Estimated by a model fitted to DFT

According to ML-r2SCAN, Cu(i) diffusion in beryllium oxide (P63mc, #186) (wurtzite, q = +2) has a migration barrier of 0.94 eV.
According to surrogate HSE06, Nb on Hf's site next to Nb on Hf's site in monoclinic HfO2 (P21/c) has a binding energy of the complex (neutral pair from neutral constituents, positive if bound) of 0.13 eV.
At the ML-estimated HSE06 level, the Mn–Sn complex (Mn(i)–Sn(Ge)) in diamond-cubic germanium (remark: shallow levels aren't counted) shows a transition level ε(0/+) measured from the VBM of 0.64 eV.
At the ML-estimated HSE06 level, the C–C complex (C(O)–C(O)) in A-lanthanum oxide shows a binding energy of the complex ((C(O)–C(O))^{••••} formed from C(O)^{••} + C(O)^{••}, positive if bound) of 3.34 eV.
According to ML-HSE06, the vacancy–Nb complex (Vac(Zn)–Nb(Ga)) in IGZO (P2/m, #10) (ordered mixed crystal) (remark: shallow levels aren't counted) has a transition level ε(+/2+) measured down from the CBM of 2.53 eV.
According to estimated HSE06, the Sb–C complex (Sb(Ga)–C(N)) in wurtzite gallium nitride has a binding energy of the complex ((C(N)–Sb(Ga))^{•} formed from C(N)′ + Sb(Ga)^{••}, positive if bound) of 1.55 eV.
According to ML-estimated HSE06, the Ti–Ga complex (Ti(C)–Ga(Si)) in 4H-silicon carbide (remark: shallow levels aren't counted) has a transition level ε(-/0) measured down from the CBM of 1.34 eV.
According to ML-estimated HSE06, Pd migration by the interstitial mechanism in CdTe (F-43m) (zinc-blende, charge 0) has a migration barrier of 0.5 eV.
According to ML-predicted HSE06, the Te–Cl complex (Te(O)–Cl(O)) in cuprite cuprous oxide has a binding energy of the complex (neutral pair from neutral constituents, positive if bound) of 0.09 eV.
According to ML-estimated r2SCAN, Vac(Ti)-mediated O(Ti) diffusion in titanium disilicide (Fddd, #70) (C54) has a migration barrier of 4.17 eV.
According to estimated r2SCAN, Vac(O)-mediated Br(O) diffusion in germanium dioxide (P3121, #152) (α-quartz, q = +1) has a migration barrier of 3.41 eV.
According to surrogate HSE06, the Zr–Na complex (Zr(Al)–Na(Al)) in theta-alumina has a binding energy of the complex (neutral pair from neutral constituents, positive if bound) of 4.97 eV.